ML estimates for real and hypothetical materials.

At the ML-HSE06 hybrid DFT level, the (112̄1) face of Ca₅V₄O₁₅ in P321 (from the bulk band edges) shows an ionization energy of 7.87 eV.